Values estimated by a neural network for possibly hypothetical materials:

[ML-DFT (r2SCAN)] Ba3Sr3Pb2O10 in #139: electronic part of the relative permittivity (εel) = 4.3
[ML-DFT (r2SCAN)] Ca2GdPPd3Pt4 in #139: free-carrier plasma frequency = 3.5 eV
[ML-r2SCAN+rVV10] 2L-Ta2Te3 (remark: this method failed a lab check): work of separation W_sep = 0.35 J/m2
[ML-DFT (r2SCAN)] Sr5Mg2Zr2Ti2O15 in Imm2: conduction-band effective mass = 1.2 m_e
[ML-hybrid DFT (HSE06)] NiTi6N4 in Cmcm: estimated band gap = 0.0 eV
[ML-hybrid DFT (HSE06)] K2O(PO4) in #2, P vacancy (remark: further charges may be stable): E(1+/0) - E_VBM = 1.5 eV
[ML-r2SCAN+rVV10] Ta2MoS6 in #12: free-carrier plasma frequency = 1.8 eV
[ML-DFT (r2SCAN)] ScGaO3 (101) surface in #15, from the bulk band edges: VBM depth below vacuum = 7.3 eV
[ML-r2SCAN+rVV10] calcium sulfide (210) surface in #225: surface formation energy = 0.9 J/m2
[ML-DFT (r2SCAN)] Cr3FeCo2 in #42: G = 91 GPa
[ML-DFT (r2SCAN)] InSb2Te4 in C2/m: ρ(300 K) = 149 uOhm cm
[an ML model of a learned potential] amorphous Si0.82Sr0.18O1.82: ρ = 2.6 g/cm3
[ML-r2SCAN+rVV10] monolayer Bi2Se3 on Sc(10-10): unrelaxed work of adhesion = 6.1 J/m2
[ML-hybrid DFT (HSE06)] Be3SiPS2Cl3 in I212121: estimated band gap = 4.0 eV
[ML-hybrid DFT (HSE06)] NaNiScF6 in #102: estimated band gap = 6.7 eV
[ML-r2SCAN+rVV10] amorphous Sc45Hf36Si12N7 oxide (remark: a learned potential made the glass): ρ = 5.9 g/cm3